A fitted model's guesses for known or invented materials.

Within ML-r2SCAN+rVV10, Y4SbS3 (space group I4/mmm) is found to have a resistivity times mean free path of 15.7 ×10⁻¹⁶ Ω m².
Within ML-r2SCAN meta-GGA, the V-Zn-Pt-Au compound V4Zn7Pt12Au (space group P6/mmm, No. 191) is found to have an interband ε2 (0.5 eV) of 86.
Within ML-r2SCAN meta-GGA, the Zr-Zn-Ga compound Zr2ZnGa3 (space group Cm, No. 8) is found to have an elastic constant (C13) of 57 GPa.
KCO2N5 (space group Cc, No. 9) was studied in ML-r2SCAN meta-GGA, where its Debye temperature of the mean phonon frequency equals 1187 K.